These calculated values have been blurred a little, so none is exact.

The approximate HSE prediction for the highest transition state energy for dopant hopping of migration of the O_{F}–V_{F} pair in orthorhombic yttrium fluoride (Pnma, no. 62, neutral) is about 0.55 eV.
Approximate r²SCAN puts the highest transition state energy for dopant hopping for migration of the Mg_{Mo}–V_{Mo} pair in Mo (molybdenum) at about 0.62 eV.
Approximate HSE highest transition state energy for dopant hopping for migration of the F_{O}–V_{O} pair in β-gallium(III) oxide (C2/m, no. 12, +3 charge state) (remark: The guest and the vacancy have formal charges of one sign, so they may repel, and be kept together only by the definition): about 1.46 eV.
Checked the approximate r²SCAN highest transition state energy for dopant hopping for In migration by the vacancy mechanism in Mo (Im-3m, bcc, on Mo's site, paired with a vacancy of Mo) and got 0.8 eV.
The entry for migration of the In_{Y}–V_{Y} pair in bixbyite yttria (Ia3̄, no. 206, -3 charge state) records the approximate r²SCAN highest transition state energy for dopant hopping as 2.66 eV.
Approximate r²SCAN | vacancy-mediated vanadium diffusion on the Ni sublattice in orthorhombic nickel monosilicide (Pnma, no. 62) (remark: The search reached its limit of time before it had tried every likely hop, so a lower path is likelier than usual) | highest transition state energy for dopant hopping | about 1.37 eV
Modelling migration of the Fe_{B}–V_{B} pair in zinc-blende boron arsenide (F4̄3m, no. 216, -3 charge state, unpaired electrons: 1) (remark: If the spin changes on the way, to 3 unpaired electrons, the barrier in r2SCAN could be as low as 2.51 eV; In HSE06 the form with 3 unpaired electrons is 0.38 eV lower, and its own barrier is 2.86 eV; In r2SCAN, in the smaller cell, this record's own spin lies at only 2.30 eV at the highest saddle of the path with 3 unpaired electrons) with approximate HSE, one finds that the highest transition state energy for dopant hopping is about 1.2 eV.
Next is migration of the Ta_{Au}–V_{Au} pair in Au (gold), where approximate r²SCAN puts the highest transition state energy for dopant hopping at 2.06 eV.
Turning to migration of the S_{O}–V_{O} pair in hexagonal lanthana (P3̄m1, no. 164, neutral) (remark: At the highest saddle the closed shell isn't the lowest electronic state; In r2SCAN a state with 2 unpaired electrons is lower at the lowest form or the saddle, and no path was calculated in it), the approximate r²SCAN highest transition state energy for dopant hopping amounts to 2.3 eV.
Modelling migration of the Ga_{La}–V_{La} pair in hexagonal lanthana (P3̄m1, no. 164, -3 charge state) with approximate r²SCAN, one finds that the highest transition state energy for dopant hopping is 1.1 eV.
In the case of migration of the In_{Y}–V_{Y} pair in rhombohedral yttrium oxyfluoride (R3̄m, no. 166, -3 charge state), the highest transition state energy for dopant hopping from approximate r²SCAN is about 2.22 eV.
